Output of a DFT surrogate for real and hypothetical materials (not simulated directly):

formula & space group & system & method & surface energy [J/m²] \\
\hline
Mn$_3$Pd$_4$Al & I4/mmm & (211) slab & ML-r²SCAN & 1.71 \\
RbSb$_2$F$_7$ & C2/c & (101) slab & ML-r²SCAN & 0.19 \\